compound; symmetry; system; functional; remark; result
Ni2Ga3/F-terminated diamond(111) Schottky contact; -; -; ML-r²SCAN with HSE06 band edges; this method failed a lab check; n-type SBH 0.8 eV
RbKAgBi; Amm2; -; ML-r²SCAN and r²SCAN+rVV10; -; high-frequency dielectric constant ε_∞ 7.3
monoclinic Sn8TeP2S10; C2; -; ML-r²SCAN+rVV10; -; electron effective mass 0.6 m_e
Sr4Pd4Ni3; C2/c; (100) surface; ML-RPBE; -; DFT-RPBE adsorption energy E_ads of H -0.5 eV
rhombohedral Sr2SbAt; R-3m; (0001) slab; ML-DFT-r2SCAN; -; ionization energy 4.3 eV
hexagonal Re2OsC; P-6m2; (0001) slab; ML-DFT-r2SCAN; -; work function 5.4 eV
tetragonal Nb4WGe3; I4/mcm; (112) slab; ML-DFT-r2SCAN; -; work function 3.9 eV
film of NbSe2(0001) on ThTe(110); -; -; ML-r²SCAN+rVV10; this method failed a lab check; W_sep 1.9 J/m²
orthorhombic Mn5Ni4; Pnma; (031) slab; ML-DFT-r2SCAN; -; surface energy σ 2.0 J/m²
TiRu8Si7; Pm-3m; -; ML-DFT-r2SCAN; -; enthalpy of formation -0.7 eV per atom
orthorhombic CaCu17Te7S10; Cmc21; -; ML-DFT-HSE06; -; estimated E_g 0.0 eV
a-Zr0.08Ge0.16Si0.16Te0.6; -; -; ML-r²SCAN with HSE06's shift; "a learned potential made the glass; this method failed a lab check"; estimated Tauc band gap 0.9 eV
CoNi7Si8; P-1; neutral Co vacancy, Co-rich; ML-DFT-r2SCAN; -; E_form 2.2 eV
β-Al0.75Ga1.25O3/β-Al1.5Ga0.5O3 on β-In0.25Ga1.75O3(010); -; -; an ML model of a dielectric-dependent hybrid with spin–orbit coupling; this method failed a lab check; VBM of β-Al0.75Ga1.25O3 relative to β-Al1.5Ga0.5O3 0.2 eV
non-crystalline GeAsSeS (atomic ratio Ge:As:Se:S = 14:50:29:7); -; -; ML-DFT-HSE06; a learned potential made the glass; estimated E_gap (excl. tail states) 1.9 eV
junction between Mg0.25Zn0.75Se and GaSb0.5625As0.4375 on a (110) Zn0.52Cd0.48Se substrate; -; -; ML-HSE06 with spin–orbit coupling; this method failed a lab check; CBM of GaAs0.4375Sb0.5625 relative to Zn0.75Mg0.25Se 0.1 eV
tetragonal ScTiRu4AlSi; P4/mmm; (110) slab; ML-DFT-r2SCAN; -; work function 4.3 eV
tetragonal Cs2NpBr2Cl4; I4/mmm; (110) slab; ML-r²SCAN+rVV10; -; surface energy σ 0.2 J/m²
cubic Sc3Pb3Bi; Fd-3m; -; ML-DFT-r2SCAN; -; incompressibility 58 GPa
orthorhombic LuBTe; Pnma; -; ML-DFT-r2SCAN; -; G 33 GPa
C4H14F6N8S2Si; P-1; -; ML-DFT-HSE06; -; estimated E_g 4.5 eV
junction between CdSe and Mg0.75Zn0.25Te on a (001) Cd0.5625Mg0.4375Te substrate; -; -; ML-HSE06 with spin–orbit coupling; this method failed a lab check; CBM of Zn0.25Mg0.75Te relative to CdSe 1.5 eV
junction between BiGaO3 and SrTiO3 on a (001) SrTiO3 substrate; -; -; an ML model of a dielectric-dependent hybrid with spin–orbit coupling; this method failed a lab check; CBM of SrTiO3 relative to BiGaO3 -0.3 eV
monoclinic Na3Ba2US6; C2/m; -; ML-HSE06, on the structure from r²SCAN; -; high-frequency dielectric constant (HSE06) 4.3